According to ML-r²SCAN, the (001) surface of Zr3NbC2O2 (P4/mmm, no. 123) has a surface energy of 0.99 J/m2. At the ML-r²SCAN level, the (110) surface of Cr2MnGa (F-43m, no. 216) shows a surface energy of 1.68 J/m2. According to ML-r2SCAN+rVV10, the (130) surface of Rb4TiTe2Cl2 (Cmmm, no. 65) has a surface energy of 0.25 J/m2. According to ML-r²SCAN, the (40-1) surface of Bi5GeNbWO15 (C2, no. 5) has a surface energy of 0.71 J/m2.